Surrogate-model predictions

ML-estimated HSE run on m-HfO2, Hf-on-O antisite defect complexed with a Se-for-O substitution (remark: shallow levels aren't counted) finished: transition level above valence band (+4/+2) = 3.1 eV